# Estimates from a network trained on simulations for known or invented materials (not first-principles results)

ML-r2SCAN+rVV10 with HSE06 band edges run on R-3m Th3N4(0001)/Fm-3m RbH(110) junction, lattice match 2 finished: valence band offset Ev(Th3N4) − Ev(RbH) = 1.36 eV
ML-r2SCAN+rVV10 run on Fm-3m K2Te(110) with a P-1 Fe3Al2Si3(001) overlayer, lattice match 2 (remark: this method failed a lab check) finished: interfacial work of separation = 1.01 J m-2
ML-RPBE run on U2O [C2/m], (001) surface finished: RPBE-calculated hydrogen adsorption energy ΔE_H* = -0.40 eV
ML-RPBE run on Pd3 S7 [P-3], (0001)-oriented surface finished: RPBE-calculated oxygen adsorption energy ΔE_O* = 1.57 eV
ML-DFT-r2SCAN run on Ca4Ni3(ZnN)2Zn [C2/m], (33-1) surface finished: specific surface energy = 1.01 J m-2
ML-r2SCAN+rVV10 run on a-B30C54N16 (ρ = 3.220 g/cm³) (remark: a learned potential made the glass) finished: per-atom formation energy = 0.23 eV/atom
ML-DFT-HSE06 run on Li1 Ni2 O10 P3 [P21/m] finished: electronic part of the relative permittivity (εel) = 2.86
ML-r2SCAN+U run on Fe3 Mn4 O12 S1 Ti3 [P-43n] (remark: without LO-TO splitting) finished: highest optical phonon frequency at Γ = 755 cm⁻¹
ML-DFT-r2SCAN run on Sc7Y2 [Cmcm] finished: estimated E_gap = 0.00 eV
ML-DFT-r2SCAN run on As1 B15 Se16 [Cm] finished: electronic part of the relative permittivity (εel) = 7.43
ML-r2SCAN+rVV10 run on Ir(111) on top of bixbyite-structured Sc2O3(110) (remark: this method failed a lab check) finished: interfacial work of separation = 1.48 J m-2
ML-r2SCAN+rVV10 run on Hf1 Se5 Y2 [Pnma], (111)-oriented surface finished: valence band maximum below the vacuum level = 5.50 eV
ML-r2SCAN with HSE06 band edges run on Cu1 Er1 S2 [Pnma], interstitial germanium atom, at the defect's most favorable μ limit (remark: further charges may be stable) finished: ΔHf (EF = E_VBM + Eg/2) = 2.62 eV
ML-DFT-HSE06 run on Br2 Cl4 Pu1 Rb2 [C2/m] finished: estimated E_gap = 2.54 eV
ML-r2SCAN+rVV10 with HSE06 band edges run on R-3m PdCoO2(01-12) on Fm-3m MnSe(100) (remark: this method failed a lab check) finished: ΦBn = 1.61 eV
ML-DFT-r2SCAN run on PdW on an a-Al2O3 substrate, with 4.5 O/nm² at the interface (remark: a learned potential made the glass; this method failed a lab check) finished: effective work function of the metal on the dielectric = 5.08 eV